About these data: all values are estimated by a machine-learned model of the named method and are neither calculated nor measured. Some random noise has been added.

Result for the ZrVSi/SiGe(001) heterointerface hosting the Te_Si substitutional defect (remark: an idealized interface), ML-r2SCAN level, solute segregation energy (energy with the dopant at its preferred interface site less that with it in the semiconductor): -2.5 eV.
For reference, the ML-r2SCAN segregation energy (negative when the best interface site is more stable than a site inside the semiconductor) for interstitial W at the interface that Ge(111) forms with Ni2Si (Co2Si type) (remark: an idealized interface) is -4.0 eV.
What does ML-r2SCAN give for the work of separation (relaxed, with the impurity staying on whichever surface gives the lower energy) of an interface holding H at 4.2 atoms per nm² between Au(111) and O-ended PtCoO2(0001) (delafossite structure) (remark: not checked against measurements)? about 0.1 J/m².
For the interfacial segregation energy of B at an interstitial site at the buried interface of V3Si (A15)-covered SiGe(001) (remark: an idealized interface), ML-r2SCAN yields -4.3 eV.
The short answer is that the ML-HSE06 binding energy (separated minus paired, all defects neutral) for the first-neighbour pair formed by the F_i defect and a single Be atom replacing Mo in bulk 2H-MoS2 is 1.1 eV.
Estimated segregation energy (negative when the best interface site is more stable than a site inside the semiconductor) for the S interstitial at the Si(001) face beneath a layer of TiAl2 (relaxed from COD 1528043) (remark: an idealized interface) (ML-r2SCAN): -2.3 eV.
The short answer is that the ML-HSE06 incremental binding energy (separate cluster and interstitial minus the combined complex, all neutral) for Cr at an interstitial site added to a complex of one vacancy and two B on adjoining lattice sites in germanium is about 4.0 eV.
With exchange and correlation described by ML-r2SCAN, the segregation energy (final minus initial energy as the dopant leaves the semiconductor interior for the best interface site) for one vanadium atom in an interstitial position at the interface that Si(001) forms with Gd (remark: an idealized interface) is -2.5 eV.
